Estimates, from a fitted model

For each compound: ML-estimated energy gap [electron volts]; ML-estimated shear modulus G [gigapascals]
Zr0.19Ta1.81N3.03O0.12 | 1.67 130
Ga0.9Al0.1Ta4Se8 | 0.13 37.3
Er0.93Ga1.07HgSe4 | 1.89 19.9
MgHCl | 5.63 17.6
Sr0.8Ca1.2ZnCl2O2 | 4.21 33.3
Li2MoSeO6 | 4.09 21.6
Rb2Sm2CoSb2S10 | 1.41 16.2
Y3Mo4FO16 | 3.66 35.2
HoTe0.9W0.1ClO3 | 3.73 21.9
Pr4Ti(SeO)4 | 0.42 36.6
LiNd4.95Bi0.05H2O9 | 4.35 53
NaGaF4 | 8.59 23.4
Ba2AsBiS5 | 1.71 19.5
Ba5Ti2PtCl4O20 | 2.76 20.4
CsYGeSe4 (P212121) | 2.25 11.8
PrAgMoO5 | 2.75 30.0